Predictions of a model fitted to DFT for known or invented materials (not first-principles results)

Formula & Symmetry & System & Method & Remark & Result \\
\hline
hexagonal Tl4MgNi2(0001) slab & P63/mmc, No. 194 & - & ML-r2SCAN & - & work function Φ 3.61 eV \\
orthorhombic CuSbSe2 & Pnma, No. 62 & Te(Sb) & ML-r²SCAN+rVV10 with HSE06 band edges & further charges may be stable & transition level ε(1+/0) measured from the VBM 0.59 eV \\
amorphous (Ga2O3)0.371(MgO)0.485(La2O3)0.144 & - & - & ML-r²SCAN+rVV10 & a learned potential made the glass & ρ 4.90 g cm⁻³ \\
monoclinic SnLa2Te(001) slab & C2/c, No. 15 & - & ML-r2SCAN & - & work function Φ 3.55 eV \\
monoclinic LiSrSiN3 & P21, No. 4 & - & ML-HSE06 & - & high-frequency relative permittivity 4.35 \\
monoclinic Mn5SrCl12 & C2/m, No. 12 & - & ML-r²SCAN+U+rVV10 & - & effective mass of electrons 3.3 m₀ \\
orthorhombic VZrO4 & Pca21, No. 29 & - & ML-HSE06 & - & ΔEf -3.08 eV/atom \\
tetragonal ScInAs2O8 & I-4m2, No. 119 & temp. 300 K & ML-r²SCAN+U & - & monoisotopic lattice thermal conductivity 6.8 W/(m·K) \\